monoclinic PbV<sub>2</sub>(PO<sub>4</sub>)<sub>3</sub> [C2] by ML-r²SCAN+U -> mean electron mass 14 m_e